Surrogate-model predictions

We ran estimated HSE06 on the Mg-on-Zr substitution and Li substituting for Zr on neighbouring sites in HfZrO4 (Pc) (an ordered alloy) and found that its equilibrium binding energy at mid-gap is -0.73 eV.
We ran ML-predicted HSE06 on Cl on N's site next to Sr on B's site in h-BN (P63/mmc) (remark: shallow levels aren't counted) and found that its CBM-referenced depth of ε(+3/+2) is 5.5 eV.
When Ru_int^+3 in wurtzite GaN is calculated with estimated r2SCAN, the migration barrier is 2.04 eV.
We ran ML-estimated HSE06 on Be on the Zn sublattice with the P_O substitutional defect as its nearest neighbour in InGaZnO4 (P2/m) (an ordered alloy) (remark: shallow levels aren't counted) and found that its transition level above valence band (+1/0) is 2.09 eV.
We ran ML-estimated HSE06 on W occupying one Zr site in the first coordination shell of one Sc atom in place of a host Zr atom in monoclinic ZrO2 and found that its energy lowering upon pairing, Sc_Zr(-1) + W_Zr(+1) → Sc_Zr–W_Zr(0) is 0.31 eV.
We ran ML-estimated r2SCAN on Zn migration by the vacancy mechanism in Ag (Fm-3m) (fcc, on Ag's site, paired with a vacancy of Ag) and found that its migration barrier is 0.59 eV.
When La on Si's site next to interstitial H in β-Si3N4 is calculated with estimated HSE06, the association energy for La_Si(0) + H_i(+1) → La_Si–H_i(+1) is 0.87 eV.
When the nearest-neighbour pair of a single Ga atom replacing La and the B-on-La substitution in rhombohedral LaAlO3 is calculated with estimated HSE06, the binding energy of the -4 complex is 0.57 eV.
When the 1NN complex of Br on the O sublattice with Ge on the Si sublattice in low quartz (SiO2) is calculated with estimated HSE06, the binding energy (positive if they attract) (Fermi level at the conduction band's bottom) is 0.68 eV.
When the Pd-on-Si substitution in the first coordination shell of Au occupying one Si site in silicon is calculated with surrogate HSE06 (remark: shallow levels aren't counted), the 0/-1 level, VBM-referenced is 0.6 eV.
We ran surrogate HSE06 on the Ni_Si–V_Si complex with charge 0 in SiC (3C) and found that its activation energy for migration is 4.49 eV.
When the Se-on-O substitution with the As_Zn substitutional defect as its nearest neighbour in wurtzite ZnO is calculated with ML-estimated HSE06 (remark: shallow levels aren't counted), the +2/+1 level below the conduction band minimum is 1.18 eV.
When the nearest-neighbour pair of substitutional Ti on the Y site and one Na atom in place of a host Y atom in cubic Y2O3 is calculated with ML-HSE06, the neutral complex dissociation energy is 3.54 eV.
We ran ML-estimated HSE06 on Lu substituting for Hf with Si occupying one Hf site as its nearest neighbour in hafnon, HfSiO4 (remark: shallow levels aren't counted) and found that its (-2/-3) level measured from the valence band maximum is 5.76 eV.
When a nearest-neighbor pair of a Ni_i interstitial and Te substituting for O in bixbyite In2O3 is calculated with surrogate HSE06 (remark: shallow levels aren't counted), the depth of the +6/+4 level below the CBM is 2.32 eV.
When substitutional K on the Al sublattice next to a vacancy on the Al site in θ-Al2O3 is calculated with surrogate HSE06, the energy lowering upon pairing, K_Al(0) + v_Al(+1) → K_Al–v_Al(+1) is 2.98 eV.
We ran ML-estimated HSE06 on O on La's site next to Ta on La's site in hexagonal La2O3 (P-3m1) (remark: shallow levels aren't counted) and found that its ε(+4/+3) above the valence band maximum is 0.63 eV.
We ran ML-predicted r2SCAN on Re_Hf with a neighbouring V_Hf with charge -1 in HfO2 (polar orthorhombic) and found that its migration enthalpy is 3.03 eV.
We ran estimated HSE06 on a nearest-neighbor pair of a Cr interstitial and substitutional Zn on the Ge sublattice in rutile GeO2 and found that its binding energy (positive if they attract) (Zn_Ge(-1) + Cr_i(+3) → Zn_Ge–Cr_i(+2)) is 2.54 eV.
When a H_i interstitial beside zinc on the silicon site in sinoite (Si2N2O) is calculated with surrogate HSE06, the binding energy (Fermi level at the conduction band's bottom) is -0.99 eV.
When Na replacing a Be atom beside substitutional C on the O sublattice in wurtzite BeO (P63mc) is calculated with ML-predicted HSE06 (remark: shallow levels aren't counted), the thermodynamic +1/0 level above the valence band is 3.58 eV.
We ran ML-estimated HSE06 on a single Na interstitial adjacent to C occupying one Se site in bulk 2H-WSe2 (remark: shallow levels aren't counted) and found that its charge transition level (+1/0) below the conduction band minimum is 1.36 eV.
We ran estimated r2SCAN on Ta_i^+2 in GaAs (F-43m) (zinc-blende) and found that its energy barrier for diffusion (excluding formation) is 1.9 eV.
When interstitial Nb diffusion in WS2 (P63/mmc) (bulk 2H, charge +2) is calculated with surrogate HSE06, the energy barrier for diffusion (excluding formation) is 1.6 eV.